# Approximate values from a learned model for real and hypothetical materials (not first-principles results)

Q: What does ML-r2SCAN give for orthorhombic Ca3Mg9Zn2 (Immm)?
A: The estimated E_gap is 0.0 eV.